{"compound": "monolayer ZrSe3 on Bi(0001)", "method": "ML-r2SCAN+rVV10", "unrelaxed W_sep [J/m²]": 0.49}
{"compound": "a-In2Zn2O5/ML WS2 heterojunction", "method": "ML-r2SCAN with hybrid band edges", "remark": "a learned potential made the glass; this method failed a lab check", "conduction band discontinuity ΔE_c (positive if higher in In2Zn2O5) [eV]": -0.84}